ML estimates for known or invented materials.

Calculations on NaLa(SeO4)2 [No. 2] with ML-r²SCAN yield a crystal binding energy relative to isolated atoms of 4.36 eV per atom.